Estimates, from a fitted model

For each compound: ML-estimated volume per atom [Å^3]; ML-estimated enthalpy of formation from the elements [eV/atom]; ML-estimated shear modulus [GPa]; ML-estimated Debye temperature Θ_D [K]; ML-estimated highest phonon frequency [cm⁻¹]
Pb2KIO2 [P21/m] 27 -1.30 11.0 137 511
Na2P2H7C2NO13 10.4 -1.63 15.8 398 3149
DySi2Ir 17.2 -0.97 65 310 405
RbPrS2O8 13.9 -2.37 25.7 341 1202
YCaF5 12.6 -4.35 41.8 435 481
TmLi6B3O9 [P21/c] 9.7 -2.76 41.9 559 1411
K2Ag4Pd3B12O24 11.8 -2.06 35.7 400 1336
Sm3TiAsO9 12.7 -3.23 67 439 846